compound; space group; system; functional; remark; result
La3YMg2Sc3Au2; P2/m; (001) surface; ML-RPBE; -; OH adsorption energy using the revised PBE functional of Hammer, Hansen and Nørskov -2.14 eV
(1 0 1̄) TiTa₃Sc₃Hf₂N₁₂ surface; P2₁/c, No. 14; -; ML-r²SCAN; -; γ_surf 1.60 J m⁻²
ScTiNi; Pnma; (010) surface; ML-BEEF-vdW, on RPBE's structures; -; adsorption energy ΔE_ads of OOH calculated with the BEEF-vdW functional 1.27 eV
Mg₃Cs₂Si₃O₁₀; C2/c, No. 15; -; ML-r²SCAN; without LO-TO splitting; maximum zone-center phonon frequency (no LO-TO splitting) 1077 1/cm